Surrogate-model predictions

crystal	method	remark	work of separation [J/m^2]
Cmcm Nb2B3(010)/C2/c gadolinium niobate (110)	surrogate r2SCAN+rVV10	this method failed a lab check: work of separation	1.6